To the reader: each result here is what a machine-learned model estimates the named functional would give, not a calculation or measurement. Some random noise has been added.

Evaluating the relaxed adhesion energy (work per area to split the interface, minimized over which surface keeps the impurity) for Ta(110) on Sc₂O₃(110) (bixbyite type) with 1.2e15 B atoms per square centimetre where the two meet (remark: not checked against measurements) with ML-estimated r2SCAN gives about 1.7 J/m2.
Result for Ru(0001) on Al₂SiO₅(001) (andalusite type) with 10.6 F atoms per square nanometre between them (remark: this method failed a lab check: a work of adhesion's change between two substrates), ML-estimated r²SCAN+rVV10 level, interfacial work of separation (both surfaces relaxed, impurity retained by the one that binds it more strongly): about 1.29 J/m2.
With ML-estimated r²SCAN+rVV10, the work of separation (relaxed separated slabs minus the joined interface, per unit area, with the impurity on its preferred side) for a layer of Cd(0001) on a substrate of SiC(110) (zinc blende structure) with H at an areal density of 8.1 nm^-2 sandwiched between them (remark: this method failed its lab check) is about 0.8 J/m2.
The relaxed adhesion energy (work per area to split the interface, minimized over which surface keeps the impurity) for the Ca(111)/Sc₂O₃(110) (bixbyite type) stack with B at an areal density of 5.9 nm^-2 between the layers (remark: not checked against measurements), according to ML-estimated r2SCAN, is 1.1 J/m2.
System: Sn(100) on B-terminated ScB₂(112̄1) (aluminium diboride type) with an amount of Cl equivalent to 0.50 ML trapped beneath the film (remark: this method has passed no lab check, and failed one on pairs that react); functional: ML-estimated r²SCAN+rVV10; work of separation after relaxation: 0.76 J/m2.
The entry for the V(110)/PbF₂(111) (fluorite type) interface with 5.5 Cl atoms per square nanometre (remark: this method failed a lab check: a work of adhesion's change between two substrates) records the ML-estimated r²SCAN+rVV10 impurity-modified work of separation as 1.03 J/m2.
The entry for Ru(0001) on TiO₂(110) (rutile structure) with Zr at 2.6 atoms per nm² between them (remark: this method failed a lab check: a work of adhesion's change between two substrates) records the ML-estimated r²SCAN+rVV10 work of separation as 2.3 J/m2.
The ML-estimated r2SCAN number for the relaxed separation work (lower of the values for leaving the impurity on the film or on the substrate) of Cu(111) on TiN(001) (rock salt type) with B at a dose of 1.4e15 cm^-2 where the two meet (remark: not checked against measurements) is 1.6 J/m2.
The ML-estimated r2SCAN value of the work of separation (relaxed separated slabs minus the joined interface, per unit area, with the impurity on its preferred side) for the Rh(111)-on-LaAlO₃(101̄0) (rhombohedral perovskite type) interface carrying 7.9e14 atoms/cm² of N (remark: not checked against measurements) is 0.8 J/m2.
In this work, the work of adhesion (energy per area to part the interface into relaxed surfaces, leaving the impurity where the energy is lower) for an overlayer of Os(0001) on ZnO(101̄0) (wurtzite type) with 4.0 atoms/nm² of B at the buried interface (remark: not checked against measurements) at the ML-estimated r2SCAN level is 2.4 J/m2.
Method: ML-estimated r²SCAN+rVV10; property: relaxed adhesion energy (work per area to split the interface, minimized over which surface keeps the impurity); structure: Au(001) on TaN-terminated Ta₂N(101̄1) (ε-Fe2N type) with F at 13.4 atoms per nm² between them (remark: this method has passed no lab check, and failed one on pairs that react); value: 0.41 J/m2.
For Cr(110) on Ta₂O₅(111) (B-type pentoxide type) with C at an areal density of 8.0 nm^-2 between them (remark: this method failed a lab check: a work of adhesion's change between two substrates), the ML-estimated r²SCAN+rVV10 impurity-modified work of separation is 0.3 J/m2.
Result for the Pt(001)/La₂SiO₅(100) (X1 oxyorthosilicate type) stack with Si at a dose of 1.3e15 cm^-2 between the layers (remark: this method failed a lab check: a work of adhesion's change between two substrates), ML-estimated r²SCAN+rVV10 level, work of adhesion (energy per area to part the interface into relaxed surfaces, leaving the impurity where the energy is lower): about 1.2 J/m2.
For a system consisting of Mo(110)/SiO₂(0001) (quartz structure) with H at an areal density of 13.4 nm^-2 between film and substrate (remark: not checked against measurements), the ML-estimated r2SCAN work of separation after relaxation is 0.19 J/m2.
Here the work of adhesion (energy per area to part the interface into relaxed surfaces, leaving the impurity where the energy is lower) for the W(110)/TiC(110) (rock salt type) junction incorporating an amount of Mn equivalent to 0.91 ML (remark: not checked against measurements) is given by ML-estimated r2SCAN as about 5.1 J/m2.
